{"compound": "C20H8F10O4", "space_group": "P-1", "method": "ML-r2SCAN+rVV10", "electron effective mass [m_0]": 5}
{"compound": "tetragonal RbZr₇P₁₅O₅₂", "space_group": "I4₁/a", "method": "ML-DFT-r2SCAN", "electron effective mass [m_0]": 25}
{"compound": "trigonal Ba₄Rh₂ZrO₉", "space_group": "P321", "method": "ML-DFT-r2SCAN", "electron effective mass [m_0]": 5}
{"compound": "monoclinic Mo₉O₂₅", "space_group": "Pc", "method": "ML-r2SCAN+U", "electron effective mass [m_0]": 1.5}
{"compound": "orthorhombic K₆Na₂LiCo₃F₁₈", "space_group": "Pnma", "method": "ML-DFT-r2SCAN", "electron effective mass [m_0]": 44}
{"compound": "HgZnF4", "space_group": "Cmc21", "method": "ML-DFT-r2SCAN", "electron effective mass [m_0]": 0.4}
{"compound": "monoclinic Co₂H₂PtCl₁₀", "space_group": "C2/m", "method": "ML-r2SCAN+U+rVV10", "electron effective mass [m_0]": 7}
{"compound": "orthorhombic Na₂MgSnSe₄", "space_group": "Pmn2₁", "method": "ML-DFT-r2SCAN", "electron effective mass [m_0]": 0.3}
{"compound": "monoclinic Rb₂BaCd₂Se₄", "space_group": "C2/m", "method": "ML-r2SCAN+rVV10", "electron effective mass [m_0]": 0.26}
{"compound": "monoclinic Mn₃Fe(TaO₄)₄", "space_group": "Pm", "method": "ML-r2SCAN+U", "electron effective mass [m_0]": 3}
{"compound": "monoclinic MnSb₂HSeO₁₀", "space_group": "P2₁/c", "method": "ML-r2SCAN+U", "electron effective mass [m_0]": 3}
{"compound": "hexagonal La₃LuBeSe₇", "space_group": "P6₃", "method": "ML-DFT-r2SCAN", "electron effective mass [m_0]": 1.1}
{"compound": "Tl2CuInCl6", "space_group": "Fm-3m", "method": "ML-r2SCAN+rVV10", "electron effective mass [m_0]": 0.3}
{"compound": "CsTiO(TaO4)", "space_group": "Pna21", "method": "ML-DFT-r2SCAN", "electron effective mass [m_0]": 2.2}
{"compound": "rhombohedral Na₃La₂YSe₂S₄", "space_group": "R3̄", "method": "ML-r2SCAN+rVV10", "electron effective mass [m_0]": 0.9}
{"compound": "monoclinic TlTaOI₄", "space_group": "C2", "method": "ML-r2SCAN+U", "electron effective mass [m_0]": 0.8}